Ga(010) coating on TiB(101) by ML-r2SCAN+rVV10 (remark: this method failed a lab check) -> ideal work of separation (W$_{sep}$) 2.82 J m⁻²
Pt(111) coating on LaAlO$_3$(10$\bar{1}$4) by ML-r2SCAN+rVV10 (remark: this method failed a lab check) -> ideal work of separation (W$_{sep}$) 1.35 J m⁻²
Hf(0001) coating on Ta$_2$O$_5$(111) by ML-r2SCAN+rVV10 (remark: this method failed a lab check) -> ideal work of separation (W$_{sep}$) 2.77 J m⁻²
Pt(001) on TaN-ended Ta2N(11−21) (ε-Fe2N structure) by ML-r2SCAN+rVV10 (remark: this method failed a lab check) -> ideal work of separation (W$_{sep}$) 5.19 J m⁻²
Cu(001) coating on Sr-terminated SrZrO$_3$(010) by ML-r2SCAN+rVV10 (remark: this method failed a lab check) -> ideal work of separation (W$_{sep}$) 0.99 J m⁻²
Co(0001) coating on Mo-terminated MoB$_2$(0001) by ML-r2SCAN+rVV10 (remark: this method failed a lab check) -> ideal work of separation (W$_{sep}$) 4.99 J m⁻²
Cu(001) coating on Ta$_2$C(01$\bar{1}$2) by ML-r2SCAN+rVV10 (remark: this method failed a lab check) -> ideal work of separation (W$_{sep}$) 3.53 J m⁻²
Ir(111) on C-ended W2C(110) (ζ-Fe2N structure) by ML-r2SCAN+rVV10 (remark: this method failed a lab check) -> ideal work of separation (W$_{sep}$) 3.95 J m⁻²
W(110) coating on Ca-terminated CaTiO$_3$(010) by ML-r2SCAN+rVV10 (remark: this method failed a lab check) -> ideal work of separation (W$_{sep}$) 1.45 J m⁻²
Nb(110) coating on Sn-terminated SrSnO$_3$(010) by ML-r2SCAN+rVV10 (remark: this method failed a lab check) -> ideal work of separation (W$_{sep}$) 3.61 J m⁻²
Zn(0001) coating on HfN(001) by ML-r2SCAN+rVV10 (remark: this method failed a lab check) -> ideal work of separation (W$_{sep}$) 1.84 J m⁻²
Ba(110) coating on Ta$_2$C(01$\bar{1}$2) by ML-r2SCAN+rVV10 (remark: this method failed a lab check) -> ideal work of separation (W$_{sep}$) 1.83 J m⁻²
Al(111) on CaO(001) (rock salt structure) by ML-r2SCAN+rVV10 (remark: this method failed a lab check) -> ideal work of separation (W$_{sep}$) 0.83 J m⁻²
Re(0001) coating on VB(101) by ML-r2SCAN+rVV10 (remark: this method failed a lab check) -> ideal work of separation (W$_{sep}$) 5.06 J m⁻²
Ni(001) coating on Ga-terminated Ti$_2$GaC(0001) by ML-r2SCAN+rVV10 (remark: this method failed a lab check) -> ideal work of separation (W$_{sep}$) 4.29 J m⁻²
NiAl(110) on MgTiO3(10−14) (ilmenite structure) by ML-r2SCAN+rVV10 (remark: this method failed a lab check) -> ideal work of separation (W$_{sep}$) 0.97 J m⁻²
Co(0001) coating on WC-terminated W$_2$C(110) by ML-r2SCAN+rVV10 (remark: this method failed a lab check) -> ideal work of separation (W$_{sep}$) 4.29 J m⁻²
AgMg(110) coating on RuO$_2$(110) by ML-r2SCAN+rVV10 (remark: this method failed a lab check) -> ideal work of separation (W$_{sep}$) 2.56 J m⁻²
Pt(001) on CaTiO3(001) (orthorhombic perovskite structure) by ML-r2SCAN+rVV10 (remark: this method failed a lab check) -> ideal work of separation (W$_{sep}$) 1.26 J m⁻²
RuAl(110) on MgF2(110) (rutile structure) by ML-r2SCAN+rVV10 (remark: this method failed a lab check) -> ideal work of separation (W$_{sep}$) 0.58 J m⁻²
Au(111) coating on B-terminated VB$_2$(0001) by ML-r2SCAN+rVV10 (remark: this method failed a lab check) -> ideal work of separation (W$_{sep}$) 2.31 J m⁻²
Re(0001) on BeO(11−20) (wurtzite structure) by ML-r2SCAN+rVV10 (remark: this method failed a lab check) -> ideal work of separation (W$_{sep}$) 0.91 J m⁻²
Pt(111) coating on VB(101) by ML-r2SCAN+rVV10 (remark: this method failed a lab check) -> ideal work of separation (W$_{sep}$) 4.62 J m⁻²
Mo(110) coating on Nb-terminated Nb$_2$AlC(0001) by ML-r2SCAN+rVV10 (remark: this method failed a lab check) -> ideal work of separation (W$_{sep}$) 5.43 J m⁻²